WSb3 [C2/m, No. 12] / ML-PBEsol + SOC / resistivity ρ at 300 K 86 uOhm cm
Sb3HgS [Pnma, No. 62] / ML-r²SCAN / resistivity ρ at 300 K 96 uOhm cm
ScNbGa [Pnma, No. 62] / ML-r²SCAN / resistivity ρ at 300 K 69 uOhm cm
Ta2VC2 [C2/m] / ML-r²SCAN / resistivity ρ at 300 K 23.3 uOhm cm